Estimated by a model fitted to DFT

With surrogate r2SCAN+rVV10, we obtain for Cu3Au(111) on ZrN(001) (rock salt structure) (remark: this method has passed no lab check, and failed one on pairs that react) a separation work of 2.3 J/m^2.
Calculations on a cubic tantalum(111)/tetragonal yttrium tetraboride (100) stack with surrogate r2SCAN+rVV10 yield an ideal work of separation (W_sep) of 3.3 J/m^2.
Calculations on Fm-3m Co2MnAl(100) on I4/mmm In(101) with surrogate r2SCAN+rVV10 yield an ideal work of separation (W_sep) of 2.6 J/m^2.
With surrogate r2SCAN+rVV10, we obtain for a rhombohedral titanium(III) oxide (0001)/tetragonal hafnium dihydride (101) stack an ideal work of separation (W_sep) of 1.6 J/m^2.
Calculations on a cubic YRh2(110)/orthorhombic Zr2Se(100) stack with surrogate r2SCAN+rVV10 yield an ideal work of separation (W_sep) of 2.6 J/m^2.
With surrogate r2SCAN+rVV10, we obtain for AgMg(110)/hafnium disilicide (101) (C49 type) (remark: this method has passed no lab check, and failed one on pairs that react) a separation work of 2 J/m^2.
Calculations on P63/mmc Ti(0001) on I-42d SiO2(101) with surrogate r2SCAN+rVV10 (remark: this method failed a lab check: work of separation) yield an ideal work of separation (W_sep) of 3.2 J/m^2.
Calculations on P6/mmm ZrB2(10-11) on C2/m NbAs2(001) with surrogate r2SCAN+rVV10 yield an ideal work of separation (W_sep) of 3.1 J/m^2.
Calculations on Fm-3m Ir(111) on P4/nmm CaHBr(001) with surrogate r2SCAN+rVV10 (remark: this method failed a lab check: work of separation) yield an ideal work of separation (W_sep) of 0.4 J/m^2.
With surrogate r2SCAN+rVV10, we obtain for P4/mmm NbRu(110) on R-3m Ti5Al2C3(0001) an ideal work of separation (W_sep) of 4.9 J/m^2.
Calculations on a tetragonal Zr2Ni(101)/orthorhombic tetraindium triselenide (010) stack with surrogate r2SCAN+rVV10 (remark: this method failed a lab check: work of separation) yield an ideal work of separation (W_sep) of 2 J/m^2.
Calculations on P63/mmc MnAs(10-10) on I-42m Cu2CdSnS4(001) with surrogate r2SCAN+rVV10 (remark: this method failed a lab check: work of separation) yield an ideal work of separation (W_sep) of 0.6 J/m^2.
With surrogate r2SCAN+rVV10, we obtain for rhodium(111)/calcium zirconate (001) (orthorhombic perovskite type) (remark: this method failed a lab check: a work of adhesion's change between two substrates) a separation work of 1.6 J/m^2.
Calculations on a trigonal Co2AlSi2(01-11)/titanium disilicide (010) [Cmcm] stack with surrogate r2SCAN+rVV10 yield an ideal work of separation (W_sep) of 2.9 J/m^2.
With surrogate r2SCAN+rVV10, we obtain for a hexagonal ruthenium(10-10)/cubic TbHg(110) stack an ideal work of separation (W_sep) of 3.7 J/m^2.
Calculations on an orthorhombic dinickel germanide (001)/cubic silver(111) stack with surrogate r2SCAN+rVV10 yield an ideal work of separation (W_sep) of 2.6 J/m^2.